Estimated by a model fitted to DFT

formula; theory; remark; ideal work of separation [J/m²]
Zn (0001) on top of BAs (111)B; ML-estimated r²SCAN+rVV10; this method failed a lab check: work of separation; 1.8
TlInS2 (10-12) on top of KMgH3 (110); ML-estimated r²SCAN+rVV10; -; 0.8
Ni2B (110) on top of CdSnAs2 (110); ML-estimated r²SCAN+rVV10; this method failed a lab check: work of separation; 2.7
Pt2Si (112) on top of NbB2 (0001); ML-estimated r²SCAN+rVV10; -; 4.7
Pd4S (001) on top of Nb3Ge (111); ML-estimated r²SCAN+rVV10; -; 4.6
Th (100) on top of Hf5Te4 (110); ML-estimated r²SCAN+rVV10; -; 1.7
TaO2 (110) on top of WN (10-10); ML-estimated r²SCAN+rVV10; -; 1.8
WC (10-10) on top of RbHoSe2 (11-20); ML-estimated r²SCAN+rVV10; this method failed a lab check: work of separation; 1.1